cubic NaCl(110)/antiperovskite Ti3AlC(110) interface, coincidence cell 3
functional: ML-r2SCAN+rVV10
remark: this method failed a lab check
interfacial work of separation: 1.22 J/m2

amorphous Al86Sc14 oxynitride with 8% N
functional: ML-r²SCAN
remark: a learned potential made the glass
static dielectric constant: 10.1

In0.1875Ga0.8125As/Zn0.5625Cd0.4375S0.625Se0.375 heterojunction on a (001) Zn0.625Cd0.375Se substrate
functional: ML-HSE06 + SOC
remark: this method failed a lab check
band offset VBM(In0.1875Ga0.8125As) − VBM(Zn0.5625Cd0.4375S0.625Se0.375): 1.14 eV

amorphous Ti50Al35Hf15 oxide
functional: ML-r2SCAN+rVV10
remark: a learned potential made the glass
density: 4.71 g cm⁻³

amorphous Al2O3 covered by largely disordered Ba3Nb
functional: ML-r²SCAN
remark: a learned potential made the glass
W_sep (unrelaxed): 2.90 J/m2

Sr3Rh2Cu (#167), neutral Cu vacancy defect, under copper-rich conditions
functional: ML-r²SCAN
defect formation energy: 0.56 eV

CaScBiSe4 (#10)
functional: ML-r2SCAN, quasi-harmonic to first order
direction-averaged linear expansion coefficient αL(300 K) computed with the r2SCAN functional: 13.0 ×10⁻⁶ K⁻¹

amorphous As17Sb17Ge14Te52
functional: ML-r2SCAN+rVV10
remark: a learned potential made the glass
energy of formation: 0.06 eV/atom

zinc-blende ZnTe(100)/cubic PbTiO3(100) interface
functional: ML-r2SCAN+rVV10
remark: this method failed a lab check
interfacial work of separation: 0.74 J/m2

rhombohedral NaInS2(10-14)/rhombohedral NaTlO2(10-14) interface
functional: ML-r2SCAN+rVV10 with HSE06 band edges
band offset VBM(NaInS2) − VBM(NaTlO2): 0.68 eV

Ag (#194), isolated Ni solute atom
functional: ML-r²SCAN
heat of solution ΔH_sol from the pure element: 0.93 eV

amorphous As6Si13Se36Te45
functional: ML-HSE06
remark: a learned potential made the glass
predicted bandgap without tail states: 1.70 eV

Zr3Pd4Sb4 (I-42m), at 300 K
functional: ML-r²SCAN
kL (no isotope scattering): 8.1 W/mK

Mg30FeCrO32 (#47)
functional: ML-HSE06, on the structure from r2SCAN+U
high-frequency dielectric constant: 3.05

Nb6Sn3C4 (P-31m), (0001) surface
functional: ML-r²SCAN
specific surface energy: 0.34 J/m2

ScBr3 (#193)
functional: ML-HSE06
predicted VBM–CBM gap: 3.57 eV

ZnBe2S3 (#44), Be vacancy defect
functional: ML-r2SCAN+rVV10 with HSE06 band edges
remark: further charges may be stable
acceptor ionization energy (1−/0): 0.83 eV

Hf3ZrPo2 (#99), (104) slab
functional: ML-r2SCAN+D4
specific surface energy: 0.82 J/m2

NaSn2(TaO4)3 (#167)
functional: ML-r²SCAN
bulk elastic modulus: 150 GPa

amorphous ZrSrHfSiON (15.9 at.% Zr, 7.9 at.% Sr, 7.6 at.% Hf, 6.4 at.% Si, 51 at.% O and 11.2 at.% N)
functional: ML-r2SCAN+rVV10
remark: a learned potential made the glass
density: 5.59 g cm⁻³

Mn (I-43m), dilute Sn solute
functional: ML-r²SCAN
heat of solution ΔH_sol from the pure element: -0.26 eV

cubic BAs(111)B/tetragonal Bi2OS2(001) interface
functional: ML-r2SCAN+rVV10 with HSE06 band edges
band offset VBM(BAs) − VBM(Bi2OS2): 1.21 eV

Zr4CuO2 (#63)
functional: ML-r²SCAN
resistivity ρ at 300 K: 75 μΩ cm

NaTlS2 (R-3m)
functional: ML-r²SCAN
static dielectric constant: 21.6